Surrogate-model predictions for real and hypothetical materials:

With ML-r²SCAN, we obtain for InRhO3 [Pnma] a mass density of 7.98 g/cm3.
Calculations on tetragonal Cu15Mn4Sr4NaAs10 [P4/mmm, #123] with ML-r²SCAN yield an energy gain of the FM state over the most stable alternative spin configuration of -156 meV per magnetic atom.
Calculations on YTeCl [P4/nmm] (at 300 K) with ML-r2SCAN+rVV10 yield a median lifetime of heat-carrying phonons of 5.1 ps.
Calculations on the yttrium disilicide (10-11) (P6/mmm)/Ir2Si(001) (Pnma) interface with ML-r2SCAN+rVV10 yield a minimum distance across the interface d_min of 2.31 Å.
Calculations on a-(ZrO2)0.488(La2O3)0.19(TeO2)0.226(MgO)0.095 with ML-r2SCAN+rVV10 (remark: a learned potential made the glass) yield a mean bond distance of 2.243 Å.
Calculations on rhombohedral MgCuO2 [R3m, #160] with ML-r²SCAN yield a d ln M/d ln V of 0.15.
Calculations on triclinic NaTiO5P [P-1, #2] with ML-HSE yield a predicted E_gap with SO coupling of 4.80 eV.
Calculations on Na3LiPa2Se6 [C2/m] with ML-r2SCAN+rVV10 shifted to the HSE06 gap yield a direct absorption coefficient at 589 nm of 0.1 per μm.
Calculations on rhombohedral Hf4YS8 [R-3m, #166] with ML-r2SCAN+rVV10 yield an Im ε_inter at ħω = 5 eV of 5.20.
Calculations on orthorhombic Pt7Ir7Mg28La15Ca3 [Amm2, #38] with ML-r²SCAN yield a transverse elastic wave velocity v_t of 1.98 km s⁻¹.
With ML-r²SCAN, we obtain for monoclinic SnZn5Pr2 [P21, #4] a Debye temp. of 293 K.
Calculations on trigonal V3Rb3Ge6Br8Cl16 [P-3, #147] with ML-r2SCAN+U+rVV10 yield a predicted direct gap E_g^dir of 2.03 eV.
Calculations on Dy12Cd3FeRh2 [F-43m] with ML-r²SCAN yield an Im ε_inter at ħω = 0.75 eV of 53.
With ML-r²SCAN, we obtain for triclinic Cu2InZn2P9N18 [P-1, #2] a phonon free energy at 200 K of 97.7 meV/atom.
With ML-r2SCAN+rVV10 and r2SCAN, we obtain for hexagonal Al3Pa2Y9Cs4S24 [P-6, #174] a maximum piezoelectric energy-harvesting figure of merit (FOM) of 0.78 GPa.
Calculations on hexagonal TaK3SeS3 [P63, #173] with ML-r2SCAN shifted to the HSE06 gap + spin-orbit coupling yield a direct optical absorption onset E_onset at 1 μm⁻¹ of 3.43 eV.